Compound	Theory	Remark	Electron barrier [eV]
film of I4/mmm TiAl3 (101) on Pnna GeAsSe (001)	ML-r²SCAN+rVV10 with HSE06 band edges	this method failed a lab check	1.2
film of I4/mcm W2B (101) on P42/mnm GeO2 (100)	ML-r²SCAN+rVV10 with HSE06 band edges	this method failed a lab check	0.1
P63/mmc Zr(10-10) on R-3m Bi2Se3(0001)	ML-r²SCAN+rVV10 with HSE06 band edges	this method failed a lab check	-0.5
film of Fm-3m Ag (110) on Pn-3m Cu2O (110)	ML-r²SCAN+rVV10 with HSE06 band edges	this method failed a lab check	0.9
film of P21/m Ta2Se3 (10-1) on Immm RbO (011)	ML-r²SCAN+rVV10 with HSE06 band edges	this method failed a lab check	2.6
film of Cmcm CaTi2O4 (001) on P63mc CdS (10-10), fit 2	ML-r²SCAN+rVV10 with HSE06 band edges	this method failed a lab check	-0.1
film of Pm-3m SmRh (100) on C2/c Li3TaO4 (001)	ML-r²SCAN+rVV10 with HSE06 band edges	this method failed a lab check; 4f levels left out	1.9
I41/amd Sn(101) on P4/nmm BiOBr(001)	ML-r²SCAN+rVV10 with HSE06 band edges	this method failed a lab check	-0.4
film of I41md TaAs (103) on R-3c InBO3 (10-11)	ML-r²SCAN+rVV10 with HSE06 band edges	this method failed a lab check	1.2
film of Fm-3m CoSi2 (111) on P-3m1 Ge2Sb2Te5 (0001)	ML-r²SCAN+rVV10 with HSE06 band edges	this method failed a lab check	0.1
film of P-3m1 Ta2C (01-11) on Fm-3m KBr (110), fit 3	ML-r²SCAN+rVV10 with HSE06 band edges	this method failed a lab check	1.5
film of Fm-3m NiSi2 (110) on Cmce Ba5Sb4 (100)	ML-r²SCAN+rVV10 with HSE06 band edges	this method failed a lab check	0.3
film of P6/mmm ScB2 (0001) on Fm-3m CaO (100)	ML-r²SCAN+rVV10 with HSE06 band edges	this method failed a lab check	2.0
Pm-3m BaMoO3(100) on Pnma Sr2Ge(001)	ML-r²SCAN+rVV10 with HSE06 band edges	this method failed a lab check	0.7
film of Pm-3m ThTe (110) on I-42d CuInSe2 (101)	ML-r²SCAN+rVV10 with HSE06 band edges	this method failed a lab check	-0.1
R3m NiS(10-11) on Fm-3m Li2Se(111)	ML-r²SCAN+rVV10 with HSE06 band edges	this method failed a lab check	2.8
film of Fm-3m Th (100) on Pnma BaH2 (100)	ML-r²SCAN+rVV10 with HSE06 band edges	this method failed a lab check	1.0
Pm-3m VIr3(110) on Pnma YAlO3(001)	ML-r²SCAN+rVV10 with HSE06 band edges	this method failed a lab check	3.8
I4/mcm Zr2Ni(110) on Cmc21 Bi2GeO5(100)	ML-r²SCAN+rVV10 with HSE06 band edges	this method failed a lab check	0.8
film of Cmcm ZrSi2 (010) on P-4m2 AlInAs2 (100) [zincblende (110)], fit 4	ML-r²SCAN+rVV10 with HSE06 band edges	this method failed a lab check	0.7
film of Fm-3m Al (100) on Fd-3m C (100)	ML-r²SCAN+rVV10 with HSE06 band edges	this method failed a lab check	4.4
Fm-3m ErSb(100) on I4/mcm Ba3TiS5(001)	ML-r²SCAN+rVV10 with HSE06 band edges	this method failed a lab check; 4f levels left out	0.8
film of Fm-3m HfB12 (110) on P-4m2 Si3Ge (210) [diamond structure (310)]	ML-r²SCAN+rVV10 with HSE06 band edges	this method failed a lab check	0.5
film of Fm-3m Ag (110) on Fm-3m PbS (111)	ML-r²SCAN+rVV10 with HSE06 band edges	this method failed a lab check	0.0